Predictions of a model fitted to DFT (not calculations)

NbPtSe4 in No. 8 by ML-r²SCAN+rVV10 -> predicted E_g 0.0 eV
C6H4O2N2 in No. 2 by ML-r²SCAN+rVV10 -> CBM effective mass 4 mₑ
LaY(BO3)2 in No. 148 by ML-DFT (r2SCAN) -> predicted E_g 5.4 eV
(10-12)-oriented Na3As2I9 surface in No. 164 by ML-r²SCAN+rVV10 -> surface energy γ 0.2 J m-2